ML estimates for real and hypothetical materials (not calculations)

With ML-r2SCAN+rVV10, we obtain for NiGe(001) [Pnma]/InGaN$_{2}$(100) [Pmc2$_{1}$] [wurtzite (11-20)] (remark: this method failed a lab check) an ideal work of separation (W$_{sep}$) of 2.2 J m-2.